crystal, symmetry, method, remark, result
"Pnma LaAsTe(001) on I4/mcm Ba3SiO5(001), fit 3", -, ML-r2SCAN+rVV10 with HSE06 band edges, -, valence band step from the substrate to the film 1.75 eV
Ru(10-11)/WSSe monolayer (S side down) contact, -, ML-r2SCAN+rVV10 with HSE06 band edges, this method failed a lab check, Φ_Bn 0.74 eV
Al2 Ge1 O7 Sr2, #4, ML-DFT (r2SCAN), without LO-TO splitting, highest Γ-point phonon frequency 898 cm^-1
KPu2SF, Cc, ML-hybrid DFT (HSE06), -, predicted energy gap 0.00 eV